Values estimated by a neural network for possibly hypothetical materials (not first-principles results).

Formula & Space group & Functional & Bulk modulus [GPa] \\
\hline
Ni2SnAs & Pbcm & ML-r²SCAN+rVV10 & 142 \\
BaCa$_{3}$Ni & I4mm, #107 & ML-r²SCAN+rVV10 & 19 \\
Ba4Ca9Hg4O17 & P4/mmm & ML-DFT-r2SCAN & 88 \\
Si$_{2}$Sn$_{7}$C$_{8}$ & C2/m, #12 & ML-DFT-r2SCAN & 91 \\
CaRh$_{2}$Al$_{9}$ & I4$_{1}$/amd, #141 & ML-DFT-r2SCAN & 107 \\
Be(VO)$_{2}$(PO$_{4}$)$_{2}$ & P2$_{1}$/c, #14 & ML-r²SCAN+U & 91 \\
GeAlSiO3 & Cc & ML-DFT-r2SCAN & 63 \\
Ba5Si5Tl & P-6m2 & ML-DFT-r2SCAN & 37 \\